Approximate values from a learned model:

Ni₂Pd₃Zn [Pmma] / ML-r²SCAN / K_0 176 GPa
Sr5Ge3 on InP(110) / ML-r2SCAN with HSE06 band edges (remark: this method failed a lab check) / Schottky barrier Φ_n 0.28 eV
Ga3PSe2 [C2/m], Ga migration by the vacancy mechanism, charge: 2, path: the easiest / ML-HSE06 on a learned potential's paths / migration barrier E_m 1.06 eV
Mg2Fe6Co3Pb4O18 [P21/c], (011) surface, from the bulk band edges / ML-HSE06 / IP 5.41 eV
Y₁₀Ga₁₂Co₅Rh₅Au₈ [Amm2] / ML-r²SCAN / ħω_p 2.06 eV
orthorhombic P(010) on chalcopyrite AgInTe₂(001) / ML-r2SCAN+rVV10 with HSE06 band edges / valence band step from AgInTe₂ to P 0.68 eV
Co₀.₅₄Al₀.₄₃Mo₀.₀₃ glass / ML-r²SCAN (remark: a learned potential made the glass) / density (d) 6.26 g/cc
Ta₇B₂Ge [Cmc2₁] / ML-r²SCAN / K_0 236 GPa
NaHfS2 [P-3m1], (0001) surface / ML-r²SCAN / workfunction 2.04 eV
SiNi18Sn [I4/m] / ML-r²SCAN / estimated energy gap 0.00 eV
Ba₂Mg₂ZnO₅ [R-3] / ML-r2SCAN+rVV10 / hole effective mass 2.63 m_e
Si2Se3S [Cm], P on Si's site, in the growth that favours it most / ML-r2SCAN+rVV10 with HSE06 band edges (remark: further charges may be stable) / ΔH_f (E_F = E_VBM + E_g/2) 1.02 eV